Estimates only: a machine-learned model predicted what each named method would give, and no value below is a calculation or measurement. Some random noise has been added.

The surrogate HSE06 binding energy (positive if they attract) (between neutral defects) for the tungsten–nickel complex (W_Cu–Ni_i) in cuprite dicopper oxide is 1.9 eV.
The surrogate HSE06 result for the pairing energy (> 0 is attractive) for neutral defects of interstitial Co next to interstitial Ta in diamond cubic Si (Fd-3m) is about 1.6 eV.
Using surrogate HSE06, we find that the binding energy of the complex (neutral defects, > 0 is attractive) for substitutional N on the As site paired with interstitial Sc in gallium arsenide (GaAs) is 0.7 eV.
Going by surrogate HSE06, the binding energy (positive if they attract) (between neutral defects) for the $\mathrm{Na_{Si}}$–$\mathrm{Co_{i}}$ pair in diamond cubic Si (Fd$\bar{3}$m) should be about 2.53 eV.
The pair binding energy (neutral defects, positive if bound) for Nb on Ge's site next to O on Ge's site in diamond-cubic Ge (Fd-3m), according to surrogate HSE06, is 2.6 eV.
Density functional theory with surrogate HSE06 puts the E_bind (positive = bound) for neutral pair from neutral constituents for Al on Ga's site next to interstitial W in zinc-blende GaP (F-43m) at 0.68 eV.
[surrogate r²SCAN+rVV10] The relaxed adhesion energy (work per area to split the interface, minimized over which surface keeps the impurity) for W(110) deposited over O at an areal density of 11.7 nm^-2 on HfC(001) (remark: this method has passed no lab check, and failed one on pairs that react) is about 1.20 J/m2.
With surrogate HSE06, the association energy for neutral pair from neutral constituents (positive = bound) for Mg on Sn's site next to Ti on Sn's site in rutile SnO2 (P42/mnm) is about 0.3 eV.
For substitutional Zn on the Ge site at the Ge(110) face beneath a layer of AuGa (remark: an idealized interface), the surrogate r2SCAN segregation energy (negative when the best interface site is more stable than a site inside the semiconductor) is about 0.0 eV.
Based on surrogate HSE06, the pair binding energy for neutral pair from neutral constituents (energy released on pairing) for a nearest-neighbor Zrᵢ–Coᵢ pair in cubic yttrium sesquioxide (Ia3̄) is estimated at about 2.09 eV.
The surrogate HSE06 value of the Eb for neutral defects (energy cost of separating the pair) for a N–Al defect pair (N(i)–Al(Ge)) in zincblende SiGe (an ordered alloy) is 1.5 eV.
